# Approximate values from a learned model

[ML-r2SCAN with HSE06's shift] non-crystalline BAlYOxNy (B:Al:Y = 47:36:17, O:N = 85:15) (remark: a learned potential made the glass; this method failed a lab check): estimated optical gap E_opt from Tauc extrapolation = 5.41 eV
[ML-r2SCAN with HSE06's shift] non-crystalline Ti0.48Hf0.41Y0.11O1.945 (remark: a learned potential made the glass; this method failed a lab check): estimated optical gap E_opt from Tauc extrapolation = 4.24 eV